ML estimates for possibly hypothetical materials

ML-r²SCAN run on MgSiN2 (#26) finished: static permittivity = 8.1
ML-r²SCAN run on La2Ir2Al (#64) finished: bulk modulus = 99 GPa
ML-HSE06 run on Sr3AlP3 (Cmce), Si on Al's site (remark: further charges may be stable) finished: transition level above valence band (+1/0) = 1.77 eV
ML-r2SCAN+rVV10 run on InTa2S4 (#44) finished: energy of formation = -1.11 eV/atom